Predictions of a model fitted to DFT for possibly hypothetical materials (not calculations)

At the ML-r2SCAN level, Y3O6As (space group Cmc2_1, No. 36) shows an E_form of -3.19 eV atom⁻¹.